These calculated values have been blurred a little, so none is exact

C [Fd-3m], extra C atom between lattice sites adjacent to a single C interstitial | approximate HSE06 | pair binding energy (C_i(0) + C_i(0) → C_i–C_i(0)): 7.07 eV
HfO2 [Pca21], vacancy left by a missing O atom with the V_Hf defect as its nearest neighbour | approximate HSE06 (remark: v_Hf–v_O(-6) may not be converged; v_Hf(-4) may not be converged; v_Hf can rearrange into a lower defect) | defect-pair binding energy for v_Hf(-4) + v_O(-2) → v_Hf–v_O(-6): -0.26 eV
HfZrO4 [Pc], N on the O site beside a F_O substitution, an ordered alloy | approximate HSE06 | binding energy of the complex formed via F_O(+1) + N_O(+1) → F_O–N_O(+2): -0.16 eV
3C-SiC [F-43m], O_C substitutional defect with one H atom in an interstitial position as its nearest neighbour | approximate HSE06 | binding energy, neutral complex from neutral partners: 2.63 eV
beta-Ga2O3, single Mg atom replacing Ga as a nearest neighbour of In on the Ga sublattice | approximate HSE06 | fixed-charge binding energy for In_Ga(0) + Mg_Ga(-1) → In_Ga–Mg_Ga(-1): 0.05 eV
bulk hexagonal BN, nearest-neighbor pair of magnesium in place of one boron atom and beryllium on the boron site | approximate HSE06 (remark: Be_B–Mg_B(-1) has rearranged away from the named sites) | binding energy of the -1 complex: 0.83 eV
Ge-I, Sn on the Ge sublattice with a vacancy on the Ge sublattice as its nearest neighbour | approximate HSE06 | reaction energy gain for Sn_Ge(0) + v_Ge(-1) → Sn_Ge–v_Ge(-1): 0.85 eV
silicon, B_Si substitution next to an extra, interstitial H atom | approximate HSE06 | binding energy for B_Si(-1) + H_i(+1) → B_Si–H_i(0): 1.13 eV